Estimated by a model fitted to DFT

Compound  System  Functional  Result
monoclinic HfO2  single La atom replacing Hf paired with a single Hf vacancy at nearest-neighbour distance  ML-estimated HSE06  binding energy of the complex formed via La_Hf(-1) + v_Hf(-2) → La_Hf–v_Hf(-3) 0.77 eV
CuAu-I ordered InGaAs2  Mn_In-Co_i complex, an ordered alloy  ML-predicted HSE06  binding energy (positive if they attract) (Mn_In(-1) + Co_i(+1) → Mn_In–Co_i(0)) 0.6 eV
wurtzite GaN  As_N substitution next to an Y_Ga substitution  ML-predicted HSE06  binding energy of the neutral pair -0.37 eV
baddeleyite (ZrO2)  Ag_Zr-In_Zr complex  surrogate HSE06  neutral complex dissociation energy 0.85 eV
Hf0.5Zr0.5O2 in hafnia's polar orthorhombic form, with Hf and Zr in alternate (001) planes  N on O's site next to interstitial Zr  ML-predicted HSE06  binding energy associated with N_O(-1) + Zr_i(+4) → N_O–Zr_i(+3) 1.53 eV